| Formula | Symmetry | Case | Method | Remark | Result |
|---|---|---|---|---|---|
| Ni(001) on top of PbO(001) | - | - | ML-r2SCAN+rVV10 | this method failed a lab check | work of separation (WoS) 1.09 J m-2 |
| HfO₂ (hafnium oxide) | P4₂/nmc, #137 | H in an interstitial position (Hᵢ) | ML-DFT-HSE06 | further charges may be stable | ε(0/1+) − Ev 4.42 eV |
| ScAl₃O₆ (scandium aluminum oxide) | R3̄, #148 | neutral vacant Sc site (Va_Sc), in the scandium-rich limit | ML-DFT-r2SCAN | - | formation energy 14.13 eV |
| Sc-Fe compound ScFe₃ | P6₃/mmc, #194 | (101̄0) surface | ML-DFT-r2SCAN | - | surface energy 1.97 J m-2 |